{"compound": "melt-quenched amorphous Ba0.61Hf0.39O1.39", "method": "ML-r2SCAN+rVV10", "remark": "a learned potential made the glass", "density ρ [g/cc]": 6.59}
{"compound": "melt-quenched amorphous Si0.46Zr0.46Ge0.08O2", "method": "ML-r2SCAN+rVV10", "remark": "a learned potential made the glass", "density ρ [g/cc]": 3.77}
{"compound": "melt-quenched amorphous aluminum silicon zirconium oxynitride (Si/(Al+Si+Zr) = 0.15, Zr/(Al+Si+Zr) = 0.05, N/(N+O) = 0.46)", "method": "ML-r2SCAN+rVV10", "remark": "a learned potential made the glass", "density ρ [g/cc]": 3.25}
{"compound": "melt-quenched amorphous Si0.51Zr0.2Ti0.18W0.11O2.11", "method": "ML-r2SCAN+rVV10", "remark": "a learned potential made the glass", "density ρ [g/cc]": 3.50}
{"compound": "melt-quenched amorphous Y0.35Al0.32Hf0.21Ti0.12O1.67", "method": "ML-r2SCAN+rVV10", "remark": "a learned potential made the glass", "density ρ [g/cc]": 5.54}
{"compound": "melt-quenched amorphous As0.31Te0.4S0.29", "method": "ML-r2SCAN+rVV10", "remark": "a learned potential made the glass", "density ρ [g/cc]": 4.56}
{"compound": "melt-quenched amorphous Sb0.24Te0.13Se0.31S0.32", "method": "ML-r2SCAN+rVV10", "remark": "a learned potential made the glass", "density ρ [g/cc]": 4.53}
{"compound": "amorphous Al58Hf22Sb14La6 oxide", "method": "ML-r2SCAN+rVV10", "remark": "a learned potential made the glass", "density ρ [g/cc]": 5.54}
{"compound": "amorphous La81Te13W6 oxide", "method": "ML-r2SCAN+rVV10", "remark": "a learned potential made the glass", "density ρ [g/cc]": 6.20}
{"compound": "melt-quenched amorphous Zn0.53In0.28Si0.19O1.33", "method": "ML-r2SCAN+rVV10", "remark": "a learned potential made the glass", "density ρ [g/cc]": 5.33}
{"compound": "melt-quenched amorphous Al0.91Te0.09O1.54", "method": "ML-r2SCAN+rVV10", "remark": "a learned potential made the glass", "density ρ [g/cc]": 3.55}
{"compound": "melt-quenched amorphous Sn0.41Te0.48S0.11", "method": "ML-r2SCAN+rVV10", "remark": "a learned potential made the glass", "density ρ [g/cc]": 5.67}
{"compound": "amorphous Hf62Ni31La7 oxide", "method": "ML-r2SCAN+rVV10", "remark": "a learned potential made the glass", "density ρ [g/cc]": 8.56}
{"compound": "amorphous Mg53As24S23", "method": "ML-r2SCAN+rVV10", "remark": "a learned potential made the glass", "density ρ [g/cc]": 3.06}
{"compound": "melt-quenched amorphous Si0.68Ti0.2K0.08Mg0.04O1.84", "method": "ML-r2SCAN+rVV10", "remark": "a learned potential made the glass", "density ρ [g/cc]": 2.46}
{"compound": "melt-quenched amorphous scandium silicon oxynitride (Si/(Sc+Si) = 0.24, N/(N+O) = 0.16)", "method": "ML-r2SCAN+rVV10", "remark": "a learned potential made the glass", "density ρ [g/cc]": 3.53}
{"compound": "melt-quenched amorphous Si0.47P0.44Li0.09O2.08", "method": "ML-r2SCAN+rVV10", "remark": "a learned potential made the glass", "density ρ [g/cc]": 2.38}
{"compound": "melt-quenched amorphous Ge0.68Bi0.17Si0.15O1.92", "method": "ML-r2SCAN+rVV10", "remark": "a learned potential made the glass", "density ρ [g/cc]": 4.34}
{"compound": "amorphous Hf55Sr45 oxynitride with 32% N", "method": "ML-r2SCAN+rVV10", "remark": "a learned potential made the glass", "density ρ [g/cc]": 7.09}
{"compound": "melt-quenched amorphous hafnium silicon aluminum oxynitride (Si/(Hf+Si+Al) = 0.18, Al/(Hf+Si+Al) = 0.16, N/(N+O) = 0.66)", "method": "ML-r2SCAN+rVV10", "remark": "a learned potential made the glass", "density ρ [g/cc]": 8.15}
{"compound": "melt-quenched amorphous W0.52B0.48O2.28", "method": "ML-r2SCAN+rVV10", "remark": "a learned potential made the glass", "density ρ [g/cc]": 4.30}
{"compound": "amorphous Ti55Co32Si13 oxynitride with 31% N", "method": "ML-r2SCAN+rVV10", "remark": "a learned potential made the glass", "density ρ [g/cc]": 4.28}
{"compound": "melt-quenched amorphous Ta0.75Te0.09Si0.09La0.07O2.34", "method": "ML-r2SCAN+rVV10", "remark": "a learned potential made the glass", "density ρ [g/cc]": 6.82}
{"compound": "a-Fe0.61Cu0.27P0.06C0.06", "method": "ML-DFT (r2SCAN)", "remark": "a learned potential made the glass", "density ρ [g/cc]": 7.68}